Output of a DFT surrogate for real and hypothetical materials

ML-r²SCAN gives NiHf5S8 in P2/m a stiffness matrix element C66 of 51.4 GPa.

ML-r²SCAN+rVV10 predicts that C8H18BrKN2O4 in Fdd2 has a stiffness matrix element C12 of 12 GPa.

ML-r²SCAN gives ThIr4Mg4 in I4_1/acd an Im ε_inter at ħω = 1.25 eV of 32.3.

ML-r²SCAN+rVV10 predicts that fcc Pt(110)/perovskite YScO3(001), coincidence cell 2 has a shortest interatomic distance across the interface of 2.02 Å.